Surrogate-model predictions

* α-aluminum(III) oxide (R-3c, no. 167), copper at an interstitial site adjacent to cobalt at an interstitial site: ML-estimated HSE06 E_bind ((Co_i-Cu_i)^{5+} from Co_i^{3+} + Cu_i^{2+}, energy cost of separating the pair) -1.57 eV
* 3C-carborundum (F-43m, no. 216), carbon-site vacancy adjacent to phosphorus on the silicon site: ML-estimated HSE06 E_bind (neutral pair from neutral constituents, energy cost of separating the pair) 1.38 eV
* 2H-tungsten(IV) selenide, iron at an interstitial site adjacent to phosphorus on the selenium site: ML-HSE06 (remark: shallow levels aren't counted) E_CBM - E(+/0) 0.46 eV
* hexagonal lanthanum sesquioxide (P-3m1, no. 164), manganese at an interstitial site adjacent to carbon on the oxygen site: ML-estimated HSE06 E_bind ((C_O-Mn_i)^{3-} from C_O^{2-} + Mn_i^{-}, energy cost of separating the pair) 0.3 eV